Within ML-r²SCAN+rVV10, Al2Te2S (space group Imm2) (remark: without LO-TO splitting) is found to have a highest phonon wavenumber at q = 0 (without LO–TO splitting) of 467 1/cm.
Within ML-r²SCAN with hybrid band edges, a Ga$_2$AsSb channel with an amorphous Hf$_{0.9}$Al$_{0.1}$O$_{1.95}$ dielectric (remark: a learned potential made the glass; this method failed a lab check) is found to have a conduction band discontinuity (Hf$_{0.9}$Al$_{0.1}$O$_{1.95}$ relative to Ga$_2$AsSb) of 2.6 eV.
K5IBr4 (space group P-1) was studied in ML-DFT-r2SCAN, where its r2SCAN-calculated ε$_{inf}$ equals 2.5.
Within ML-DFT-HSE06, a Mg-on-Ga substitution in hexagonal K$_6$Na$_3$GaSb$_4$ (space group #194) (remark: further charges may be stable) is found to have a (+1/0) level relative to the valence band maximum of 0.2 eV.
orthorhombic Cu$_2$Si$_{16}$Ni$_5$Sn$_{24}$Au$_3$ (space group #21) was studied in ML-DFT-r2SCAN, where its intraband plasma frequency equals 2.6 eV.
orthorhombic Ta$_5$Mn$_6$Al (space group #71) was studied in ML-DFT-r2SCAN, where its predicted bandgap equals 0.0 eV.
Within ML-r²SCAN+U, Cs3Cu2O5 (space group Cmcm) is found to have a predicted bandgap of 1.2 eV.
Within ML-DFT-r2SCAN, tetragonal Sr$_2$YbCu$_2$O$_4$Cl$_2$ (space group #139) (remark: without LO-TO splitting) is found to have a highest phonon wavenumber at q = 0 (without LO–TO splitting) of 562 1/cm.
Within ML-DFT-r2SCAN, the Be impurity in Pt at T = 600 K is found to have a segregation free energy at grain boundaries (ΔF$_{seg}$) of -0.4 eV.
The (001) surface of Cs4Cd2In3AgS9 (space group I-42m) was studied in ML-DFT-r2SCAN, where its surface energy equals 0.3 J m-2.
Within ML-DFT-r2SCAN, a Co$_2$Si/CdSe(000$\bar{1}$) Schottky junction is found to have an interface energy per unit area of 1.5 J m-2.
Pd7Li (space group Fm-3m) was studied in ML-revTPSS, where its predicted bandgap equals 0.0 eV.
Within ML-HSE06+SOC, the InAs/Hg$_{0.5}$Cd$_{0.25}$Mg$_{0.25}$Se heterojunction, (001) orientation, at the in-plane lattice constant of GaAs (remark: this method failed a lab check) is found to have a valence band offset (InAs relative to Hg$_{0.5}$Cd$_{0.25}$Mg$_{0.25}$Se) of 0.7 eV.
Within ML-r²SCAN+rVV10, bilayer Cu2S5 (remark: this method failed a lab check) is found to have an energy per unit area required to separate the layers of 0.43 J m-2.
Within ML-DFT-r2SCAN, tetragonal PuGa$_6$ (space group #125) is found to have an intraband plasma frequency of 2.8 eV.
An I-on-S substitution in trigonal NiAl$_2$S$_4$ (space group #164) was studied in ML-DFT-HSE06 (remark: further charges may be stable), where its (+1/0) level relative to the valence band maximum equals 1.8 eV.
Within ML-DFT-r2SCAN, amorphous Al$_2$O$_3$ with a crystalline Ru$_3$Nb overlayer, with 7 interfacial O atoms per nm² (remark: a learned potential made the glass) is found to have a W$_{sep}$ (unrelaxed) of 2.0 J m-2.
CrCu14In (space group P4/mmm) was studied in ML-DFT-r2SCAN, where its predicted bandgap equals 0.0 eV.
amorphous Al54Ni46 oxynitride with 30% N was studied in ML-r²SCAN+rVV10 (remark: a learned potential made the glass), where its tensile modulus equals 144 GPa.
Within ML-r²SCAN+rVV10, from the Fermi surface, Y2TeI2 (space group R-3m) is found to have a mean free-carrier plasma frequency ω$_{pl}$ of 3.1 eV.
the In$_x$Ga$_{1-x}$As (x = 0.5625)/Al$_x$Ga$_{1-x}$As (x = 0.875) heterojunction, (001) orientation, at the in-plane lattice constant of GaSb was studied in ML-HSE06+SOC (remark: this method failed a lab check), where its conduction band offset (Al$_{0.875}$Ga$_{0.125}$As relative to In$_{0.5625}$Ga$_{0.4375}$As) equals 0.7 eV.
a film of SrMg$_2$Bi$_2$(0001) on Mo$_2$GaC(10$\bar{1}$0), fit 3 was studied in ML-r²SCAN+rVV10 (remark: this method failed a lab check), where its work per unit area to separate the interface into two free surfaces equals 1.1 J m-2.
A neutral vacancy on the Al sublattice in monoclinic BeAlGeN$_3$ (space group #3) (Al-rich limit) was studied in ML-DFT-r2SCAN, where its formation energy E$_f$ equals 9.3 eV.
the In$_x$Ga$_{1-x}$As (x = 0.625)/In$_{0.0625}$Al$_{0.875}$Ga$_{0.0625}$As heterojunction, (001) orientation, at the in-plane lattice constant of GaAs was studied in ML-HSE06+SOC (remark: this method failed a lab check), where its valence band offset (In$_{0.625}$Ga$_{0.375}$As relative to In$_{0.0625}$Al$_{0.875}$Ga$_{0.0625}$As) equals 0.7 eV.
Within ML-r²SCAN+U+rVV10, Tl2CaMnCl6 (space group R-3) is found to have an enthalpy of formation of -1.8 eV per atom.
Within ML-DFT-r2SCAN, Rh3As2S2 (space group C2/m) is found to have a predicted bandgap of 0.0 eV.
monolayer PdS2 on Sb(0001) was studied in ML-r²SCAN+rVV10, where its W$_{ad}$ (unrelaxed) equals 0.3 J m-2.
trigonal BaSr$_2$Ga$_6$Pt$_2$Au$_2$ (space group #164) was studied in ML-DFT-r2SCAN, where its predicted bandgap equals 0.0 eV.
Within ML-r²SCAN+rVV10 and PBEsol+U, triclinic BiCaSe$_2$Br (space group #1) is found to have a high-frequency relative permittivity of 7.8.
monolayer MoSi2N4 on PdTe2 was studied in ML-r²SCAN+rVV10, where its W$_{ad}$ (unrelaxed) equals 0.3 J m-2.
the Si/Zn$_x$Cd$_{1-x}$S (x = 0.1875) heterojunction, (001) orientation, at the in-plane lattice constant of GaAs was studied in ML-HSE06+SOC (remark: this method failed a lab check), where its conduction band offset (Zn$_{0.1875}$Cd$_{0.8125}$S relative to Si) equals 0.0 eV.
Within ML-DFT-r2SCAN, monoclinic Sc$_3$Sn$_4$(10$\bar{3}$) surface (space group #6) is found to have a work function φ of 4.1 eV.